Surrogate-model predictions

Q: What does ML-HSE06 give for the 1NN complex of interstitial Cr with interstitial Na in low quartz (SiO2) (remark: shallow levels aren't counted)?
A: The +1/0 charge-state transition energy above the VBM is 5.82 eV.

Task: estimate the estimated HSE06 result for Sr on W's site next to a vacancy of W in 2H-WSe2 (P63/mmc) (remark: shallow levels aren't counted).
Answer: transition level above valence band (0/-1) 0.65 eV

Q: What does surrogate HSE06 give for the 1NN complex of one P atom in place of a host Ga atom with the Be-on-Ga substitution in β-Ga2O3 (remark: shallow levels aren't counted)?
A: The position of the +1/-1 level above the VBM is 4.06 eV.

Q: What does ML-estimated HSE06 give for the Te_O-H_i complex in hexagonal La2O3 (P-3m1) (remark: shallow levels aren't counted)?
A: The thermodynamic -1/-3 level above the valence band is 5.25 eV.

Q: What does ML-predicted HSE06 give for a complex of a Fe atom occupying a B site and Li on the B site in BN (F-43m) (remark: shallow levels aren't counted)?
A: The position of the +1/0 level above the VBM is 0.53 eV.

Task: estimate the ML-HSE06 result for the V_Zr-Be_i complex in monoclinic ZrO2 (P21/c) (remark: shallow levels aren't counted).
Answer: location of ε(0/-2) above the valence band edge 1.52 eV

Q: What does estimated HSE06 give for tin substituting for silicon beside sulfur replacing a carbon atom in 4H-SiC (remark: shallow levels aren't counted)?
A: The +1/0 level relative to the VBM is 2.59 eV.

Task: estimate the ML-HSE06 result for Ca on C's site next to interstitial Cu in C (Fd-3m) (remark: shallow levels aren't counted).
Answer: +1/0 thermodynamic level (from VBM) 1.63 eV

Q: What does ML-estimated HSE06 give for the Ge_Ca-Re_Ca complex in fluorite CaF2 (remark: shallow levels aren't counted)?
A: The thermodynamic charge transition level (-1/-2) from the valence band is 7.63 eV.

Q: What does estimated HSE06 give for Sr on the La site beside substitutional Nb on the Al sublattice in rhombohedral LaAlO3 (remark: shallow levels aren't counted)?
A: The transition level above valence band (0/-1) is 4.55 eV.

Q: What does ML-predicted HSE06 give for a Ga_Hf substitution paired with lutetium in place of one hafnium atom in HfZrO4 (Pc) (an ordered alloy) (remark: shallow levels aren't counted)?
A: The ε(+1/0) above the valence band maximum is 0.62 eV.

Q: What does ML-HSE06 give for substitutional Sb on the Si sublattice beside Pd on the Si site in diamond cubic Si (Fd-3m) (remark: shallow levels aren't counted)?
A: The ε(+1/0) referenced to the valence band edge is 0.52 eV.

Q: What does surrogate HSE06 give for a S_O substitution paired with a Ni interstitial in monoclinic HfO2 (remark: shallow levels aren't counted)?
A: The ε(+8/+6) − E_V is 0.56 eV.

Task: estimate the ML-predicted HSE06 result for Ag on Al's site next to C on Al's site in α-Al2O3 (R-3c) (remark: shallow levels aren't counted).
Answer: transition level for -2/-3 relative to the VBM 5.79 eV

Task: estimate the surrogate HSE06 result for a carbon atom occupying a molybdenum site paired with zinc on the molybdenum site in bulk 2H-MoS2 (remark: shallow levels aren't counted).
Answer: 0/-1 charge-state transition energy above the VBM 0.34 eV

Task: estimate the surrogate HSE06 result for Ta on Be's site next to a vacancy of O in wurtzite BeO (remark: shallow levels aren't counted).
Answer: thermodynamic charge transition level (-2/-3) from the valence band 8.04 eV

Task: estimate the ML-estimated HSE06 result for cadmium replacing an indium atom next to tantalum in place of one indium atom in InGaZnO4 (P2/m) (an ordered alloy) (remark: shallow levels aren't counted).
Answer: transition level above valence band (+2/+1) 0.01 eV

Task: estimate the estimated HSE06 result for a complex of the S-on-N substitution and interstitial Be at nearest-neighbour separation in wurtzite GaN (remark: shallow levels aren't counted).
Answer: +3/+1 ionization level above the VBM 2.82 eV

Task: estimate the ML-estimated HSE06 result for the As_N-Cl_N pair in wurtzite AlN (remark: shallow levels aren't counted).
Answer: (+3/+2) level measured from the valence band maximum 0.48 eV

Task: estimate the ML-estimated HSE06 result for a complex of the Na-on-Ti substitution and one C atom in an interstitial position at nearest-neighbour separation in rutile TiO2 (remark: shallow levels aren't counted).
Answer: -1/-2 thermodynamic level (from VBM) 2.49 eV

Q: What does surrogate HSE06 give for the Mn_Si substitutional defect paired with one Mn atom in place of a host Si atom at nearest-neighbour distance in HfSiO4 (I41/amd) (remark: shallow levels aren't counted)?
A: The transition level above valence band (+4/+3) is 0.05 eV.

Task: estimate the estimated HSE06 result for a complex of the H_i defect and substitutional F on the As site at nearest-neighbour separation in In0.5Ga0.5As, with In and Ga in alternate (001) planes (the real alloy is mostly random) (remark: shallow levels aren't counted).
Answer: +3/+1 level, VBM-referenced 0.01 eV

Task: estimate the ML-estimated HSE06 result for the Ti_In substitutional defect and a vacancy left by a missing In atom on neighbouring sites in zinc-blende InP (remark: shallow levels aren't counted).
Answer: 0/-1 level, VBM-referenced 0.39 eV

Q: What does ML-estimated HSE06 give for In on Zn's site next to P on O's site in wurtzite ZnO (P63mc) (remark: shallow levels aren't counted)?
A: The transition level above valence band (+1/0) is 0.84 eV.